Calculated results with some random noise added

HfZrO4 (Pc), Y on Hf's site next to interstitial H, an ordered alloy
functional: approximate HSE06
binding energy (positive if they attract) (Fermi level at mid-gap): 0.44 eV

4H-SiC (P63mc), interstitial C next to interstitial H
functional: approximate HSE06
binding energy (positive if they attract) (Fermi level at the conduction band's bottom): 1 eV

bixbyite Sc2O3, silicon–silicon defect pair (Si_Sc–Si_Sc)
functional: approximate HSE06
remark: the host may rearrange around Si_Sc–Si_Sc(+4)
binding energy (positive if they attract) (Si_Sc(+1) + Si_Sc(+1) + 2 h⁺ → Si_Sc–Si_Sc(+4)): 0.88 eV